Output of a DFT surrogate for materials that may not exist (not simulated directly):

At the ML-r2SCAN+rVV10 with HSE06 band edges level, RuAl(110) on LaInO3(001) (orthorhombic perovskite structure) shows an n-type barrier height of 1.35 eV. According to ML-r2SCAN+rVV10 with HSE06 band edges, Ag(111)/Mg-ended KMgF₃(001) has an n-type barrier height of 4.71 eV. According to ML-r2SCAN+rVV10 with HSE06 band edges, Be(0001)/anatase-type TiO₂(001) has an n-type barrier height of 0.16 eV. According to ML-r2SCAN+rVV10 with HSE06 band edges, Re(0001) on HfO2(001) (tetragonal zirconia structure) has an n-type barrier height of 2.01 eV. At the ML-r2SCAN+rVV10 with HSE06 band edges level, Cu(001) on AlF3(11−20) (rhombohedral trifluoride structure) shows an n-type barrier height of 1.65 eV. At the ML-r2SCAN+rVV10 with HSE06 band edges level, Cr(110)/BaSO₄(001) shows an n-type barrier height of 3.25 eV. At the ML-r2SCAN+rVV10 with HSE06 band edges level, Re(0001) on WO3(−101) (monoclinic tungsten trioxide structure) shows an n-type barrier height of 0.04 eV. At the ML-r2SCAN+rVV10 with HSE06 band edges level, TiN(001)/BaWO₄(101) shows an n-type barrier height of 1.13 eV. According to ML-r2SCAN+rVV10 with HSE06 band edges, Cd(0001)/LaOBr(001) has an n-type barrier height of 1.22 eV. According to ML-r2SCAN+rVV10 with HSE06 band edges, TiN(001)/Li₂O(110) has an n-type barrier height of 2.65 eV. According to ML-r2SCAN+rVV10 with HSE06 band edges, NiAl(110)/ZnO(101̄0) has an n-type barrier height of -0.05 eV. According to ML-r2SCAN+rVV10 with HSE06 band edges, Al₃Sc(111)/LiGaO₂(010) has an n-type barrier height of 0.89 eV. At the ML-r2SCAN+rVV10 with HSE06 band edges level, Al(111)/Hf-ended SrHfO₃(101) shows an n-type barrier height of 1.87 eV. According to ML-r2SCAN+rVV10 with HSE06 band edges, Ni(111)/KBr(001) has an n-type barrier height of 2.15 eV. According to ML-r2SCAN+rVV10 with HSE06 band edges, Co(0001) on NaCl(001) (rock salt structure) has an n-type barrier height of 2.87 eV. According to ML-r2SCAN+rVV10 with HSE06 band edges, Au(001)/Ca-ended CaZrO₃(010) has an n-type barrier height of 2.83 eV. At the ML-r2SCAN+rVV10 with HSE06 band edges level, CuAu(101) on Si3N4(0001) (α-silicon nitride structure) shows an n-type barrier height of 4.20 eV. At the ML-r2SCAN+rVV10 with HSE06 band edges level, Pd(001)/CaWO₄(001) shows an n-type barrier height of 1.73 eV. According to ML-r2SCAN+rVV10 with HSE06 band edges, TiN(001)/baddeleyite-type ZrO₂(1̄11) has an n-type barrier height of 0.95 eV. At the ML-r2SCAN+rVV10 with HSE06 band edges level, CuZn(110) on CaTiO3(100) (orthorhombic perovskite structure) shows an n-type barrier height of 0.22 eV. According to ML-r2SCAN+rVV10 with HSE06 band edges, Sb(0001) on CaF2(110) (fluorite structure) has an n-type barrier height of 5.30 eV. According to ML-r2SCAN+rVV10 with HSE06 band edges, TiN(001)/BaO(001) has an n-type barrier height of 0.32 eV. According to ML-r2SCAN+rVV10 with HSE06 band edges, Hf(0001) on Li3PO4(110) (lithiophosphate structure) has an n-type barrier height of 3.45 eV. At the ML-r2SCAN+rVV10 with HSE06 band edges level, Cr(110)/CuAlO₂(011̄2) shows an n-type barrier height of 1.71 eV.